Machine-learning estimates, not calculations

estimated HSE06 predicts that the Pt_Si-Cuᵢ associate in 4H-silicon carbide (space group #186) (remark: shallow levels aren't counted) has a charge-state transition level (+/0) under the CBM of 2.32 eV.
ML-HSE06 gives interstitial S (Sᵢ) diffusion in monoclinic zirconium oxide (space group #14) (q = 0) a migration barrier of 1.77 eV.
ML-estimated HSE06 predicts that the Cu_Hf-Sr_Hf associate in monoclinic hafnium dioxide has a pair binding energy (positive if bound) for Fermi energy at mid-gap of -0.18 eV.